ML-r2SCAN+rVV10 gives Ag3As2 in Pbcm, no. 57 a predicted band gap E_g of 0.00 eV.